Estimates, from a fitted model

Columns: ML-estimated heat of formation [eV/at.]; ML-estimated Young modulus [gigapascals]; ML-estimated volume per atom [Å³]
SnMo, -0.01 198 18.9
K5Al3F14, -3.60 45.2 14.7
Al3B, -0.07 130 13.6
NiAl₂Mg, -0.38 131 15.6
Ir₂Nb, -0.49 426 15.3
MgRbN, -0.42 63 18.8
Zr3Ru, -0.36 108 20
P₆Co₄O₂₁, -2.08 118 11.5
Zn₃Al₂Si₃O₁₂, -2.88 227 9.5
Al₂CsP₅O₁₆, -2.76 88 13.8
monoclinic NaB₃ [No. 12], -0.16 155 11.0
Co₂PHO₅, -1.81 93 11.0
NbO₅As, -2.15 122 12.9
Ta₂ScO₆, -3.33 251 11.7
cubic Zn₃SCl₄ [No. 198], -1.35 32.8 24
Al₅O₃, -2.03 189 11.8
YAgF4, -3.32 77 13.9
Mo₃CoBa₄S₁₄, -1.30 40.9 25
OY₆, -0.95 80 27
Zn2N6, 0.43 39.2 14.2
YS₃Rh, -1.42 125 18.4
NiF4, -1.48 52 11.6
Zn₂Dy₅, -0.25 62 26
GdMn3, -0.14 117 17.3
Ti₅Nd₂Sr₃O₁₆, -3.51 222 12.3
Ni₂GaPd, -0.35 168 12.6
RbPb3Br4O2F5, -1.55 30.5 22
MnIrS4, -0.65 179 16.5
MgSeO₄, -1.67 111 12.0
IrZnCa₅N₅, -0.86 129 15.7
SnK₂F₆, -2.98 34.3 15.2
MnP2O7, -2.22 128 11.8